Task: estimate the ML model of a dielectric-dependent hybrid + SOC result for a Ba₀.₅Pb₀.₅TiO₃/KTaO₃ heterostructure grown on La₀.₅Bi₀.₅Al₀.₅Sc₀.₅O₃(001) (remark: this method failed a lab check).
Answer: valence band step from the second layer to the first layer 1.22 eV

Task: estimate the ML-r2SCAN+rVV10 with HSE06 band edges result for ZnGa₂O₄ (110) grown on BaCl₂ (001).
Answer: valence band step from the substrate to the film -0.27 eV

Q: What does ML-r²SCAN give for Pd3Ge5 [Fdd2]?
A: The ħω_p is 3.80 eV.

Q: What does ML-r2SCAN+rVV10 give for Sn₉GaScTh₃N₇ [Amm2]?
A: The estimated Eg is 0.00 eV.